Machine-learning estimates:

ML-DD-RSH-CAM gives a fluorine-for-oxygen substitution (FO) in BaSc2Ti3O10 (P2_1/m, No. 11) (remark: further charges may be stable) a transition level above valence band (0/-1) of 5.31 eV.

ML-r2SCAN+rVV10 gives Na2Y2HfS6 (C2/m, No. 12) (at 300 K) an isotopically pure lattice thermal conductivity of 2.84 W/(m K).

ML-r2SCAN predicts that Ca2MgCu3As4 (P-4m2) has a bulk modulus of 76 GPa.

ML-r2SCAN+rVV10, quasi-harmonic to first order gives Nb3Te4S2 (C2/m) a mean linear thermal expansion at 300 K by r2SCAN of 16.9 10⁻⁶/K.

ML-r2SCAN+rVV10 with HSE06 band edges gives the cubic KI (100)/rhombohedral Bi2Te2S (0001) heterojunction a valence offset (film less substrate) of -0.77 eV.

ML-r2SCAN+rVV10 with HSE06 band edges predicts that the cubic SrO (100)/orthorhombic YCuS2 (101) heterojunction, coincidence cell 2 has a valence offset (film less substrate) of -0.82 eV.

ML-r2SCAN+rVV10 gives TlHoSeS (P-1, No. 2) a hole mass of 0.41 m_e.

ML-r2SCAN gives a neutral oxygen-site vacancy (VO) in Y2HfO5 (C2/m, No. 12) (O-rich) a formation energy of 6.58 eV.

ML-r2SCAN predicts that Zn3In3Cu2Ag6B (1 0 -2) (P2_1/m, No. 11) has a work function of 4.33 eV.

ML-r2SCAN+rVV10 predicts that a film of tetragonal Ba2PbO4 (112) on cubic Li3Sb (110), coincidence cell 3 (remark: this method failed a lab check) has a work of separation of 1.95 J/m².

ML-r2SCAN gives Ca4AcAl3Bi2O15 (P4/mmm) a predicted band gap of 1.65 eV.

ML-r2SCAN predicts that Hf8Zn5Pb2 (I4/mmm) has a predicted band gap of 0.00 eV.

ML-HSE06 gives Ba3Bi2O6 (I4/mmm, No. 139) an electronic permittivity of 5.21.

ML-r2SCAN gives C7H6BrNO (P2_12_12_1, No. 19) a static dielectric constant of 4.06.

ML-r2SCAN predicts that SrIrPb (P2_13, No. 198) has a bulk modulus of 64 GPa.

ML-r2SCAN+rVV10 gives K2Al3InBr4Cl8 (R-3, No. 148) a hole mass of 6.5 m_e.

ML-r2SCAN predicts that Al4TiSi2O9F6 (Cmcm, No. 63) has a static dielectric constant of 7.3.

ML-r2SCAN on a learned potential's paths predicts that migration of the oxygen vacancy in Ac2O3 (Ia-3, No. 206) (ion charge: -2, path: the easiest) has a migration barrier of 0.80 eV.

ML-HSE06 + SOC predicts that the junction between In0.5Ga0.5As0.9375Sb0.0625 and CdTe0.375S0.625, (001) orientation, at the in-plane lattice constant of GaSb (remark: this method failed a lab check) has a hole barrier from the first layer into the second of 0.65 eV.

ML-r2SCAN predicts that LaCo4Ga6 (P-6m2, No. 187) has a shear modulus of 51 GPa.

ML-r2SCAN+rVV10 with HSE06 band edges gives Cd vacancy in K2CdSnSbAs2P2 (Cm) (in the growth that favours it most) (remark: further charges may be stable) a formation energy with Fermi level in mid gap of 1.29 eV.

ML-r2SCAN gives Pd5MnIn2 (1 1 2) (P4/mmm, No. 123) a work function of 4.52 eV.

ML-r2SCAN predicts that Ti2RuRh (1 0 1) (P4/mmm, No. 123) has a work function of 3.87 eV.

ML-r2SCAN+rVV10 predicts that BaLaAlTe4 (P21/m) has a mean electron effective mass of 0.52 electron masses.

ML-r2SCAN gives Al3Zn2Si4Ge6Ir3 (Pbcn) a resistivity at 300 K of 66 μΩ cm.

ML-r2SCAN with HSE06's shift predicts that non-crystalline 66.3SiO2–23.2CaO–6.1P2O5–4.4Y2O3 (mol%) (remark: a learned potential made the glass; this method failed a lab check) has a predicted Tauc gap of 6.84 eV.

ML-HSE06 + SOC predicts that the junction between InSb0.25As0.75 and In0.25Al0.75As0.625Sb0.375, (001) orientation, at the in-plane lattice constant of InAs (remark: this method failed a lab check) has an electron barrier from the first layer into the second of 1.02 eV.

ML-r2SCAN with HSE06 band edges predicts that the HfRh/GaN (0001) interface (remark: this method failed a lab check) has an electron barrier of 0.67 eV.

ML-r2SCAN gives Rb2AuF5 (P6322) a bulk modulus of 24.3 GPa.

ML-RPBE predicts that the (110) surface of Sr3ZnO4 (Pm-3m) has an adsorption energy of Cl by RPBE of -0.65 eV.

ML-r2SCAN with HSE06 band edges predicts that the ZrCu5/InP (001) interface (remark: this method failed a lab check) has an electron barrier of 0.23 eV.

ML-r2SCAN on a learned potential's paths gives Cu_i migration in TmCu2Ge2 (I4/mmm, No. 139) (path: the easiest) a migration barrier of 0.28 eV.